{"formula": "ZrTaLaHfOx glass (Zr:Ta:La:Hf = 59:17:14:10)", "xc": "ML-r²SCAN+rVV10", "remark": "a learned potential made the glass", "density [g/cm³]": 6.52}
{"formula": "SrMgSn", "sg": "Pnma", "xc": "ML-r2SCAN", "formation energy [eV per atom]": -0.66}
{"formula": "Fe–Mg–O glass (62 at.% Fe, 31 at.% Mg and 7 at.% O, density 2.589 g/cm³)", "xc": "ML-r2SCAN", "remark": "a learned potential made the glass", "static dielectric constant": 13.8}
{"formula": "Ca₂Pt₂ZnAl", "sg": "Ibam", "xc": "ML-r2SCAN", "shear modulus [GPa]": 22.8}
{"formula": "(001)-oriented PbIBr₂ surface", "sg": "C2/m", "xc": "ML-r2SCAN", "ionization potential [eV]": 6.86}
{"formula": "Mg₂IrH₅", "sg": "P3c1", "case": "at 300 K", "xc": "ML-r2SCAN", "isotopically pure lattice thermal conductivity [W/(m K)]": 4.0}
{"formula": "YRhSe₃", "sg": "Pnma", "xc": "ML-r2SCAN", "hole mass [m_e]": 0.81}
{"formula": "amorphous Sb14Se59S27", "xc": "ML-r²SCAN+rVV10", "remark": "a learned potential made the glass", "formation energy [eV/atom]": 0.03}
{"formula": "Cs₂Tl₃F₅", "sg": "C2/m", "xc": "ML-r2SCAN", "formation energy [eV per atom]": -2.23}
{"formula": "Ga₀.₇₅Al₀.₂₅As/Ga₀.₅₆₂₅Al₀.₄₃₇₅As heterojunction, coherently strained to (001)-oriented AlAs₀.₉₃₇₅P₀.₀₆₂₅", "xc": "ML-HSE06 + spin-orbit coupling", "remark": "this method failed a lab check", "electron barrier from the first layer into the second [eV]": 0.18}
{"formula": "Al₁₂O₁₇", "sg": "Cm", "case": "V_O, in the growth that favours it most", "xc": "ML-r²SCAN with HSE06 band edges", "remark": "further charges may be stable", "formation energy with Fermi level in mid gap [eV]": 1.37}
{"formula": "YCuZrS₄", "sg": "Imma", "case": "neutral V_Y, Y-rich", "xc": "ML-r²SCAN+rVV10", "formation energy [eV]": 7.94}
{"formula": "InNbZrWOx glass (In:Nb:Zr:W = 31:24:24:21)", "xc": "ML-r²SCAN with HSE06's shift", "remark": "a learned potential made the glass; this method failed a lab check", "predicted Tauc gap [eV]": 4.08}
{"formula": "(101)-oriented YAl₄ surface", "sg": "I4/mmm", "xc": "ML-r²SCAN+rVV10", "work function [eV]": 3.65}
{"formula": "La7Y2Ga8Ni24Pd7", "sg": "P1", "xc": "ML-r2SCAN", "shear modulus [GPa]": 46.4}
{"formula": "CdZn₆Si₄₂P₆", "sg": "P3̄1m", "case": "In_Cd, in the growth that favours it most", "xc": "ML-r²SCAN with HSE06 band edges", "remark": "further charges may be stable", "formation energy with Fermi level in mid gap [eV]": 0.45}
{"formula": "La₂GaTe", "sg": "Cmcm", "case": "neutral V_Ga, Ga-rich", "xc": "ML-r²SCAN+rVV10", "formation energy [eV]": 2.43}
{"formula": "Si–Sb–Te glass (19 at.% Si, 13 at.% Sb and 68 at.% Te)", "xc": "ML-r²SCAN+D3", "remark": "a learned potential made the glass", "formation energy [eV/atom]": 0.02}
{"formula": "Hf2Nb9Tc", "sg": "C2/m", "case": "(001) surface", "xc": "ML-r2SCAN", "work function [eV]": 3.68}
{"formula": "(001)-oriented MgTiPAu surface", "sg": "Amm2", "xc": "ML-r2SCAN", "surface energy [J/m²]": 0.91}
{"formula": "LaScO₃/K₀.₅Na₀.₅Ta₀.₅Nb₀.₅O₃ heterojunction, coherently strained to (001)-oriented SrZrO₃", "xc": "an ML model of a dielectric-dependent hybrid + spin-orbit coupling", "remark": "this method failed a lab check", "hole barrier from the first layer into the second [eV]": -0.27}
{"formula": "Mg4As2O9", "sg": "Pm", "case": "(010) surface, from the bulk band edges", "xc": "ML-HSE06", "ionization potential [eV]": 7.68}
{"formula": "(105)-oriented ErSr₄ surface", "sg": "Imma", "xc": "ML-r2SCAN", "surface energy [J/m²]": 0.44}
{"formula": "LiZn₄Ag₇Sn₄Te₁₆", "sg": "P2₁/m", "xc": "ML-r2SCAN", "hole mass [m_e]": 0.57}